I4/mcm TlInSe2(100) on R-3c Al2O3(01-12), fit 2 by ML-r2SCAN+rVV10 with HSE06 band edges → valence-band offset (TlInSe2 minus Al2O3) 2.8 eV